Estimates, from a fitted model

Each compound, then its ML-estimated total thermal conductivity [W m⁻¹ K⁻¹]
Yb1.5Sc0.5Si2O7 3.87
Zr2NiGe3 11.1
ZrRb2TeO6 5.4
ZnSnP0.2As1.8 2.72
As4.8Se3.2S8.1 2.05
Zr2Ba3O7 2.33
InTi5Sb2 4.52
AgSmCaS3 (P21/m) 1.13
ZrEuTe3 0.83
Na2Ti4.8Si1.2O13 2.33
Ba0.15Sr0.85SnO3 3.33
HgS3 1.16
Sr0.25Mg0.75Cl2 1.59
Ca3Sr2As4 (P21/c) 1.52
Cd0.97Zn0.03Te (F-43m) 3.53
N3Ni10S 9.4